{"compound": "P63mc AlN(11-20) on Fm-3m SrTe(100), fit 2", "method": "ML-r2SCAN+rVV10 with HSE06 band edges", "conduction offset (film less substrate) [eV]": 1.64}
{"compound": "Sm3FeGe6Pt5O6", "space_group": "Fddd, No. 70", "method": "ML-r²SCAN", "reflectance (650 nm) [%]": 35.9}
{"compound": "CoPt4Zn2Sn", "space_group": "P4/mmm, No. 123", "method": "ML-r²SCAN", "resistivity times mean free path along best axis [×10⁻¹⁶ Ω m²]": 12.4}
{"compound": "Ag3SbSe2Te2", "space_group": "Cc, No. 9", "method": "ML-r2SCAN+rVV10 and r2SCAN", "largest shear thickness coupling k2 [%]": 2.5}
{"compound": "Mo2PdB2", "space_group": "P4/mbm, No. 127", "method": "ML-r²SCAN", "absorption of a small sphere in water (400 to 700 nm) [μm²/μm³]": 12.2}
{"compound": "CuInCr4O8", "space_group": "P312, No. 149", "method": "ML-r2SCAN and PBEsol+U", "largest shear d [pC/N]": 2.98}
{"compound": "LiCa3ZnP3", "space_group": "Imm2, No. 44", "method": "ML-r2SCAN+rVV10 and r2SCAN", "hole polaron mass [m_e]": 0.60}
{"compound": "HfSi2", "space_group": "Cmcm, No. 63", "system": "(0 0 1) face", "method": "ML-r²SCAN", "tensile surface stress averaged over directions [N/m]": 1.93}
{"compound": "Ge7Zn3", "space_group": "C2/m", "method": "ML-r²SCAN", "Debye temperature [K]": 327}
{"compound": "Hf2Ni4ZnP3", "space_group": "P-4m2, No. 115", "method": "ML-r²SCAN", "hydrostatic bulk modulus [GPa]": 189}
{"compound": "Hf4AlTi2", "space_group": "Cmcm", "method": "ML-r²SCAN", "least unscreened plasma energy over polarisations [eV]": 1.79}
{"compound": "Ca12Sb8Te9Se12O3", "space_group": "Cmce", "method": "ML-r2SCAN+rVV10 and r2SCAN", "electron Frohlich coupling": 1.06}
{"compound": "PrTe13IrPd3", "space_group": "F-43m, No. 216", "method": "ML-r²SCAN", "Debye temperature [K]": 190}
{"compound": "Al3Si12C9N7", "space_group": "P21, No. 4", "method": "ML-r2SCAN + SOC", "conduction spin splitting [meV]": 0.0}
{"compound": "LiZnCu3Te6Au3S2", "space_group": "C2/c, No. 15", "method": "ML-r²SCAN", "longitudinal sound speed [km/s]": 3.07}
{"compound": "Ga4PbS7", "space_group": "Pmn21, No. 31", "method": "ML-r²SCAN", "predicted least direct gap slope with log volume [eV]": 0.60}
{"compound": "Mg2HfRh4Al", "space_group": "P4/mmm, No. 123", "method": "ML-r²SCAN", "highest plasma frequency [eV]": 4.38}
{"compound": "MgIn8S2", "space_group": "P4/mmm, No. 123", "method": "ML-r²SCAN", "permittivity at 633 nm (ε2)": 22.5}
{"compound": "Ti3AuGa2", "space_group": "P4/mmm, No. 123", "method": "ML-r²SCAN", "permittivity at 633 nm (ε2)": 18.1}
{"compound": "La2NiIr4B4", "space_group": "Fmmm, No. 69", "method": "ML-r²SCAN", "resistivity times mean free path along worst axis [×10⁻¹⁶ Ω m²]": 31.8}
{"compound": "RuMo3S6", "space_group": "P6322", "method": "ML-r²SCAN", "lowest plasma frequency [eV]": 1.08}
{"compound": "Cu2ZnGeS4(001) on a CaMoO4(001) substrate", "method": "ML-r2SCAN+rVV10", "shortest distance across [Å]": 2.11}
{"compound": "SnHfC2", "space_group": "R-3m, No. 166", "method": "ML-r²SCAN", "Young's modulus [GPa]": 321}
{"compound": "LaCuMnS3", "space_group": "P21/m, No. 11", "method": "ML-HSE06", "birefringence": 0.170}